Neural-network predictions for possibly hypothetical materials (not simulated directly):

* CaBiAu$_{11}$ in C2/m: ML-r2SCAN R at λ = 450 nm 53.7 %
* YLaMn4Ge4 in P4/mmm: ML-r2SCAN R at λ = 450 nm 44.2 %